monoclinic BaAuSbSe<sub>3</sub> [P2<sub>1</sub>/m, #11]; ML-r²SCAN+rVV10; mean lattice thermal conductivity with one isotope of each element at 300 K by the Boltzmann equation in r2SCAN: 0.76 W/(m K)
cubic Ga<sub>15</sub>AlN<sub>16</sub> [Im-3m, #229], at 300 K; ML-DFT-r2SCAN; isotopically pure lattice thermal conductivity: 8.9 W/(m K)
MgSnSiO5 [Pnnm], temperature: 300; ML-DFT-r2SCAN; mean lattice thermal conductivity with one isotope of each element at 300 K by the Boltzmann equation in r2SCAN: 6.4 W/(m K)
triclinic InSiO<sub>3</sub> [P-1, #2]; ML-r²SCAN+rVV10; mean lattice thermal conductivity with one isotope of each element at 300 K by the Boltzmann equation in r2SCAN: 6.0 W/(m K)
tetragonal FrNa<sub>2</sub>NbSe<sub>4</sub> [I-42m, #121], temperature: 300; ML-r²SCAN+rVV10; mean lattice thermal conductivity with one isotope of each element at 300 K by the Boltzmann equation in r2SCAN: 0.48 W/(m K)
orthorhombic PtMnO<sub>4</sub> [Pnma, #62], temperature: 300; ML-DFT-r2SCAN; mean lattice thermal conductivity with one isotope of each element at 300 K by the Boltzmann equation in r2SCAN: 54 W/(m K)
trigonal Ge<sub>6</sub>N<sub>5</sub> [P3<sub>1</sub>12, #151], at 300 K; ML-DFT-r2SCAN; isotopically pure lattice thermal conductivity: 17.9 W/(m K)
K2Sc2USe3S3 [C2/m, No. 12], temp. 300 K; ML-r²SCAN+rVV10; isotopically pure lattice thermal conductivity: 2.69 W/(m K)